In C8O8Pt2Rb2Sr the ML-estimated photoelectric work function is 4.4 eV at room temperature.